Machine-learning estimates for materials that may not exist (not simulated directly):

Compound & Method & Remark & Work of separation per unit area [J/m^2] \\
\hline
P2$_1$3 RuGe(110) deposited on I4/mmm Bi$_2$O$_2$Se(103) & ML-r2SCAN+rVV10 & this method failed a lab check & 1.44 \\
Pm-3m ScPd3(100) on P-3m1 Ge2As2Te5(0001) & ML-r2SCAN+rVV10 & this method failed a lab check & 1.78 \\